ML estimates for possibly hypothetical materials

- orthorhombic ordered Hf<sub>0.75</sub>Ti<sub>0.25</sub>O<sub>2</sub> (Immm): ML-r2SCAN, quasi-harmonic to first order average linear CTE at room temperature (r2SCAN) 6.1 10⁻⁶/K
- trigonal Ba<sub>6</sub>V<sub>4</sub>Ge<sub>9</sub>AsC<sub>2</sub> (P-3): ML-r2SCAN, quasi-harmonic to first order average linear CTE at room temperature (r2SCAN) 12.3 10⁻⁶/K
- hexagonal LaSn<sub>2</sub> (P6<sub>2</sub>22): ML-r2SCAN mean linear CTE at room temperature 15.0 10⁻⁶/K
- tetragonal C<sub>4</sub>H<sub>4</sub>O<sub>3</sub>N<sub>2</sub> (I4<sub>1</sub>/amd): ML-r2SCAN, quasi-harmonic to first order average linear CTE at room temperature (r2SCAN) 19.0 10⁻⁶/K
- Hf5Ru4Zn (P4/mmm): ML-r2SCAN, quasi-harmonic to first order average linear CTE at room temperature (r2SCAN) 7.0 10⁻⁶/K
- ZnBe3Te4 (P-43m): ML-r2SCAN mean linear CTE at room temperature 8.6 10⁻⁶/K
- cubic ordered Cd<sub>0.25</sub>Zn<sub>0.75</sub>Te (P-43m): ML-r2SCAN+rVV10 mean linear CTE at room temperature 7.7 10⁻⁶/K
- Mn7V2Cu7Te10S7 (P-4m2): ML-r2SCAN, quasi-harmonic to first order average linear CTE at room temperature (r2SCAN) 9.6 10⁻⁶/K
- monoclinic C<sub>16</sub>H<sub>12</sub>N<sub>4</sub>O<sub>4</sub>Zn (C2/c): ML-r2SCAN, quasi-harmonic to first order average linear CTE at room temperature (r2SCAN) 16.8 10⁻⁶/K
- triclinic Sc<sub>5</sub>AsS<sub>6</sub> (P-1): ML-r2SCAN, quasi-harmonic to first order average linear CTE at room temperature (r2SCAN) 11.3 10⁻⁶/K
- cubic PdZn<sub>3</sub> (Pm-3m): ML-r2SCAN, quasi-harmonic to first order average linear CTE at room temperature (r2SCAN) 18.7 10⁻⁶/K
- orthorhombic NiPb<sub>3</sub> (Pnma): ML-r2SCAN, quasi-harmonic to first order average linear CTE at room temperature (r2SCAN) 20.0 10⁻⁶/K